{"formula": "U2Mg17", "sg": "R-3m", "case": "(10-11) slab", "xc": "ML-RPBE", "adsorption energy of H by RPBE [eV]": -0.38}
{"formula": "HfLi2Ba3", "sg": "P-3m1", "xc": "ML-r²SCAN", "estimated band gap [eV]": 0.00}
{"formula": "Sr3AlSb3", "sg": "Cmce", "case": "substitutional Si impurity at the Al site", "xc": "ML-r²SCAN+rVV10 with HSE06 band edges", "remark": "further charges may be stable", "transition level above valence band (+1/0) [eV]": 0.92}
{"formula": "AlGaN (Al fraction 0.125)/In0.125Al0.75Ga0.125N heterostructure on a (10−10) GaN substrate", "xc": "ML-HSE06 + spin-orbit coupling", "remark": "this method failed a lab check", "hole barrier from the first layer into the second [eV]": 0.26}
{"formula": "Ba6La3Fe5Ag3Ir4", "sg": "F-43m", "case": "neutral Ba vacancy, Ba-rich", "xc": "ML-r²SCAN", "formation energy [eV]": 0.96}
{"formula": "TmRhSn", "sg": "P-62m", "case": "(10-12) slab", "xc": "ML-r²SCAN", "work function [eV]": 3.90}
{"formula": "hexagonal MoSe2(0001)/cubic CsPbF3(110) junction", "xc": "ML-r²SCAN+rVV10", "remark": "this method failed a lab check", "work of separation [J/m²]": 0.25}
{"formula": "CuZn2AlSe4", "sg": "I-42m", "case": "substitutional Pm impurity at the Cu site", "xc": "ML-HSE", "remark": "further charges may be stable; 4f levels left out", "transition level above valence band (+1/0) [eV]": 1.96}
{"formula": "SnGe2Te3", "sg": "Immm", "case": "(101) slab", "xc": "ML-RPBE", "adsorption energy of S by RPBE [eV]": 0.50}
{"formula": "Ag3PaO4", "sg": "P-43m", "case": "Ag antisite on the Pa site", "xc": "ML-HSE", "remark": "further charges may be stable", "transition level above valence band (+1/0) [eV]": 0.20}
{"formula": "Y3Hf8Zn2Ga37Mo6", "sg": "Immm", "xc": "ML-r²SCAN, quasi-harmonic to first order", "mean linear thermal expansion at 300 K by r2SCAN [10⁻⁶/K]": 11.8}
{"formula": "AlGaSb (Al fraction 0.125)/InAlAs (In fraction 0.4375) heterostructure on a (001) GaP substrate", "xc": "ML-HSE06 + spin-orbit coupling", "remark": "this method failed a lab check", "electron barrier from the first layer into the second [eV]": 0.08}
{"formula": "SrHf0.75Ti0.25O3/PbHf0.5Ti0.5O3 heterostructure on a (001) SrTiO3 substrate", "xc": "an ML model of a dielectric-dependent hybrid + spin-orbit coupling", "remark": "this method failed a lab check", "hole barrier from the first layer into the second [eV]": -1.27}
{"formula": "CaBi2HfO6", "sg": "P41", "xc": "ML-r²SCAN", "electron effective mass [m_e]": 0.77}
{"formula": "Na3AlTe3", "sg": "Cmce", "case": "(010) slab", "xc": "an ML model of the study of adsorption in HSE06+D4 (starting from r²SCAN's structures)", "adsorption energy of CO by HSE06+D4 [eV]": -0.31}
{"formula": "Na2ZnSn", "sg": "Cmcm", "xc": "ML-r²SCAN", "formation energy [eV/atom]": -0.21}